# Output of a DFT surrogate for real and hypothetical materials

ML-DD-RSH-CAM run on RbKAgSb [P21/m], Sb on Rb's site (remark: further charges may be stable) finished: donor level (0/+) above Ev = 0.82 eV
ML-HSE run on GeN4SiZn2 [Pmn21, no. 31], aluminum incorporated on the silicon sublattice (remark: further charges may be stable) finished: donor level (0/+) above Ev = 0.01 eV
ML-HSE run on MgTe (magnesium telluride) [P3221, no. 154], magnesium self-interstitial (remark: further charges may be stable) finished: donor level (0/+) above Ev = 2.47 eV
ML-DD-RSH-CAM run on Hf2N2O [I4/mmm, no. 139], fluorine incorporated on the oxygen sublattice (remark: further charges may be stable) finished: donor level (0/+) above Ev = 3.83 eV
ML-DD-RSH-CAM run on half-Heusler IrSnTa, iridium self-interstitial (remark: further charges may be stable) finished: donor level (0/+) above Ev = 0.81 eV
ML-DD-RSH-CAM run on PRuSe [P21/c, no. 14], interstitial hydrogen atom (remark: further charges may be stable) finished: donor level (0/+) above Ev = 0.54 eV
ML-r²SCAN with HSE06 band edges run on Ca2Ge (calcium germanide) [Pnma, no. 62], gallium incorporated on the germanium sublattice (remark: further charges may be stable) finished: donor level (0/+) above Ev = 0.01 eV
ML-HSE run on spinel GeMg2O4, fluorine incorporated on the oxygen sublattice (remark: further charges may be stable) finished: donor level (0/+) above Ev = 4.20 eV